{"formula": "SnSe(010) (Cmcm)/Ge(100) heterojunction", "xc": "ML-r2SCAN+rVV10 with HSE06 band edges", "valence band offset of the film with respect to the substrate [eV]": -0.39}
{"formula": "Fm-3m BaSe(100) on F-43m InP(110)", "xc": "ML-r2SCAN+rVV10 with HSE06 band edges", "valence band offset of the film with respect to the substrate [eV]": -0.53}
{"formula": "SrTiO3(100)/AlAs(110) heterojunction", "xc": "ML-r2SCAN+rVV10 with HSE06 band edges", "valence band offset of the film with respect to the substrate [eV]": -2.63}
{"formula": "Mg2GeO4(110)/YN(100) heterojunction", "xc": "ML-r2SCAN+rVV10 with HSE06 band edges", "valence band offset of the film with respect to the substrate [eV]": -3.37}
{"formula": "Cs2P3(001)/SrO(100) heterojunction", "xc": "ML-r2SCAN+rVV10 with HSE06 band edges", "valence band offset of the film with respect to the substrate [eV]": 2.79}
{"formula": "cubic C(110)/SiS2(010) heterojunction, lattice match 3", "xc": "ML-r2SCAN+rVV10 with HSE06 band edges", "valence band offset of the film with respect to the substrate [eV]": 0.25}
{"formula": "GaP(110)/CuAlTe2(110) heterojunction", "xc": "ML-r2SCAN+rVV10 with HSE06 band edges", "valence band offset of the film with respect to the substrate [eV]": -0.28}
{"formula": "ZrCoBi(110)/Si2CN4(100) heterojunction", "xc": "ML-r2SCAN+rVV10 with HSE06 band edges", "valence band offset of the film with respect to the substrate [eV]": 2.02}
{"formula": "AgBr(100)/GaSb(110) heterojunction", "xc": "ML-r2SCAN+rVV10 with HSE06 band edges", "valence band offset of the film with respect to the substrate [eV]": -1.39}
{"formula": "K2O(111)/SrMoO4(001) heterojunction, lattice match 2", "xc": "ML-r2SCAN+rVV10 with HSE06 band edges", "valence band offset of the film with respect to the substrate [eV]": 4.19}
{"formula": "Nd2O2Te(103)/cubic CdSe(110) heterojunction, lattice match 2", "xc": "ML-r2SCAN+rVV10 with HSE06 band edges", "remark": "4f levels left out", "valence band offset of the film with respect to the substrate [eV]": 0.64}
{"formula": "I41/amd ZrSiO4(100) on R-3c Fe2O3(01-12)", "xc": "ML-r2SCAN+rVV10 with HSE06 band edges", "valence band offset of the film with respect to the substrate [eV]": -1.37}
{"formula": "LiBr(100)/CeO2(111) heterojunction", "xc": "ML-r2SCAN+rVV10 with HSE06 band edges", "valence band offset of the film with respect to the substrate [eV]": 0.78}
{"formula": "SrMg2N2(0001)/CdCN2(01-12) heterojunction", "xc": "ML-r2SCAN+rVV10 with HSE06 band edges", "valence band offset of the film with respect to the substrate [eV]": 0.91}
{"formula": "Im-3 IrP3(100) on C2/m Al2O3(100)", "xc": "ML-r2SCAN+rVV10 with HSE06 band edges", "valence band offset of the film with respect to the substrate [eV]": 2.89}
{"formula": "BaCO3(001)/AlInN2(010) [wurtzite (10-10)] heterojunction", "xc": "ML-r2SCAN+rVV10 with HSE06 band edges", "valence band offset of the film with respect to the substrate [eV]": -2.05}
{"formula": "GeSb2Te4(0001)/Cu2GeSe3(010) heterojunction", "xc": "ML-r2SCAN+rVV10 with HSE06 band edges", "valence band offset of the film with respect to the substrate [eV]": 0.25}
{"formula": "Ar(100)/InSe(0001) (P-6m2) heterojunction", "xc": "ML-r2SCAN+rVV10 with HSE06 band edges", "valence band offset of the film with respect to the substrate [eV]": -5.37}
{"formula": "BaTe(100)/CdTe(111)B heterojunction", "xc": "ML-r2SCAN+rVV10 with HSE06 band edges", "valence band offset of the film with respect to the substrate [eV]": -0.27}
{"formula": "RuAl2(001)/hexagonal GaN(11-20) heterojunction", "xc": "ML-r2SCAN+rVV10 with HSE06 band edges", "valence band offset of the film with respect to the substrate [eV]": 2.39}
{"formula": "R-3m RbSmS2(10-11) on F-43m ZnS(110)", "xc": "ML-r2SCAN+rVV10 with HSE06 band edges", "remark": "4f levels left out", "valence band offset of the film with respect to the substrate [eV]": 0.33}
{"formula": "CoAsS(010)/WS2(0001) heterojunction", "xc": "ML-r2SCAN+rVV10 with HSE06 band edges", "valence band offset of the film with respect to the substrate [eV]": -0.74}
{"formula": "Fm-3m CaF2(110) on Cmcm Sr2Ta2O7(010)", "xc": "ML-r2SCAN+rVV10 with HSE06 band edges", "valence band offset of the film with respect to the substrate [eV]": -2.07}
{"formula": "HfSiO4(110)/Ge2As2Te5(0001) heterojunction", "xc": "ML-r2SCAN+rVV10 with HSE06 band edges", "valence band offset of the film with respect to the substrate [eV]": -4.71}
{"formula": "P63/mmc Li3P(0001) on Fm-3m Rb2SnCl6(100)", "xc": "ML-r2SCAN+rVV10 with HSE06 band edges", "valence band offset of the film with respect to the substrate [eV]": 3.28}
{"formula": "P4/nmm BaHBr(001) on Fd-3m Si(110), fit 2", "xc": "ML-r2SCAN+rVV10 with HSE06 band edges", "valence band offset of the film with respect to the substrate [eV]": -1.46}
{"formula": "I41/amd Mg2NF(101) on Pbam Ca2SnO4(010)", "xc": "ML-r2SCAN+rVV10 with HSE06 band edges", "valence band offset of the film with respect to the substrate [eV]": 1.81}
{"formula": "Fm-3m KI(100) on Pnma Sb2S3(100)", "xc": "ML-r2SCAN+rVV10 with HSE06 band edges", "valence band offset of the film with respect to the substrate [eV]": -0.46}
{"formula": "AlInAs2(001) [zincblende (100)]/Pr2O2Te(101) heterojunction", "xc": "ML-r2SCAN+rVV10 with HSE06 band edges", "remark": "4f levels left out", "valence band offset of the film with respect to the substrate [eV]": 0.26}
{"formula": "TlBiTe2(0001)/Ca4Al6O13(100) heterojunction", "xc": "ML-r2SCAN+rVV10 with HSE06 band edges", "valence band offset of the film with respect to the substrate [eV]": 2.78}
{"formula": "Na2PtO2(011)/NaBiO3(0001) heterojunction", "xc": "ML-r2SCAN+rVV10 with HSE06 band edges", "valence band offset of the film with respect to the substrate [eV]": 2.44}
{"formula": "I-42m Cu2CdSiTe4(110) on Pnnm RuSb2(010), fit 2", "xc": "ML-r2SCAN+rVV10 with HSE06 band edges", "valence band offset of the film with respect to the substrate [eV]": 0.09}